Estimates from a network trained on simulations:

With ML-r2SCAN, we obtain for the Ba-Ca-Au compound Ba5CaAu3 [P2/m, monoclinic] a plasma frequency of 1.82 eV. Calculations on non-crystalline Si0.3C0.13N0.2H0.37 (mass density 2.569 g cm⁻³) with ML-r2SCAN+rVV10 (remark: a learned potential made the glass) yield a formation energy of -0.36 eV/atom. With ML-r2SCAN, we obtain for a (10-12)-oriented surface of W-Ga compound WGa2 [P-3m1, trigonal] a surface energy of 1.29 J/m2. Calculations on amorphous As8Sb7Se63Te22 with ML-r2SCAN+rVV10 (remark: a learned potential made the glass) yield a density of 4.87 g/cm³. With ML-r2SCAN with HSE06 band edges, we obtain for N on O's site in AlWO4 [C2/m] (in the growth that favours it most) (remark: further charges may be stable) a formation energy with Fermi level in mid gap of 1.22 eV. Calculations on a Sr0.5Ca0.5HfO3/AgTaO3 heterostructure, (001) orientation, at the in-plane lattice constant of YLuO3 with an ML model of a dielectric-dependent hybrid+SOC (remark: this method failed a lab check) yield an electron barrier from the first layer into the second of -2.25 eV. With ML-r2SCAN, we obtain for non-crystalline Si0.42Al0.32Ga0.26O0.34N0.91 (remark: a learned potential made the glass) a static dielectric constant of 9.9. With ML-PBEsol+SOC, we obtain for CaFe3Ni2Pb [Cm] a resistivity at 300 K of 36.9 μΩ cm. Calculations on a (01-15)-oriented surface of indium telluride In3Te2 [R-3m, rhombohedral] with ML-r2SCAN+rVV10 yield a work function of 4.32 eV. With ML-r2SCAN+rVV10, we obtain for single-layer HfSe2 contacted by Pt(100) a unrelaxed work of separation of 1.46 J/m². With ML-HSE06, we obtain for K3PO4·7H2O [P21] an electronic permittivity of 2.17. Calculations on the ruthenium tungsten silicide Ru2WSi [Fm-3m, cubic] with ML-GW (G0W0 from HSE06) yield a predicted band gap of 0.13 eV. Calculations on the (01-12) surface of Se3Mg6Sn2Si3 [R3] with ML-r2SCAN yield an ionization potential of 4.34 eV. With ML-r2SCAN, we obtain for a dilute Ge solute in Sr [Im-3m] a heat of solution from its element of -0.63 eV. With ML-r2SCAN, we obtain for C3Ge4Mn9Mo9Sc2 [P6/mmm, hexagonal] a predicted band gap of 0.00 eV. Calculations on a (10-13)-oriented surface of hafnium antimonide Hf5Sb3 [P63/mcm, hexagonal] with ML-r2SCAN+rVV10 yield a work function of 3.89 eV. Calculations on Si0.1875Ge0.8125/Al0.3125Ga0.6875As on GaAs(001) with ML-HSE06+SOC (remark: this method failed a lab check) yield an electron barrier from the first layer into the second of 0.17 eV. Calculations on a Lu contact to InAlP2(001) with ML-r2SCAN yield an interface energy of -2.74 J/m². Calculations on Sn/Sb site exchange in Sb2Sn3 [Pnma, orthorhombic] (charge: 0) with ML-r2SCAN+rVV10 yield an energy to exchange two nearby atoms of 0.37 eV. With ML-r2SCAN, we obtain for a-Fe57Si19Nb18B6 (remark: a learned potential made the glass) a density of 7.17 g/cm³. Calculations on a (110)-oriented surface of cesium rubidium manganese oxide Cs2RbMnO4 [Imm2, orthorhombic] (from the bulk band edges) with ML-r2SCAN+U yield an ionization potential of 2.93 eV. With ML-r2SCAN+rVV10, we obtain for BaNbBi [I4/mmm] a formation energy of -0.49 eV/atom. Calculations on crystalline HfWC2 in contact with amorphous ZrO2 with ML-r2SCAN (remark: a learned potential made the glass) yield a unrelaxed work of separation of 2.20 J/m². Calculations on amorphous Fe80Zr10Ba7Ti3 oxide with ML-r2SCAN+rVV10 (remark: a learned potential made the glass) yield a density of 5.20 g/cm³.